Surrogate-model predictions

| Compound | Symmetry | System | Theory | Remark | Result |
|---|---|---|---|---|---|
| zinc-blende InP | F-43m | La on In's site next to a vacancy of In | ML-HSE | shallow levels aren't counted | transition level ε(0/-) measured from the VBM 0.7 eV |
| argutite (GeO₂) | - | N–Zr defect pair (Nᵢ–Zr_{Ge}) | estimated HSE | shallow levels aren't counted | transition level ε(0/-) measured from the VBM 2.46 eV |
| Si | - | K–C defect pair (Kᵢ–C_{Si}) | surrogate HSE | shallow levels aren't counted | transition level ε(+/-) measured from the VBM 1.1 eV |
| HfO2 | Pca21 | Sc on Hf's site next to interstitial Cr | estimated HSE | shallow levels aren't counted | transition level ε(-/2-) measured from the VBM 5.17 eV |
| zinc-blende AlAs | F-43m | Sb on Al's site next to interstitial N | surrogate HSE | shallow levels aren't counted | transition level ε(+/0) measured from the VBM 1.55 eV |
| wurtzite AlN | P63mc | Na on Al's site next to Zn on Al's site | ML-estimated HSE | shallow levels aren't counted | transition level ε(-/2-) measured from the VBM 1.7 eV |
| bixbyite In2O3 | Ia-3 | Sr on In's site next to interstitial Co | ML-predicted HSE | shallow levels aren't counted | transition level ε(2+/+) measured from the VBM 1.19 eV |
| cubic BAs | F4̄3m, cubic | Mn–Ca defect pair (Mnᵢ–Ca_{B}) | ML-HSE | shallow levels aren't counted | transition level ε(+/0) measured from the VBM 0.2 eV |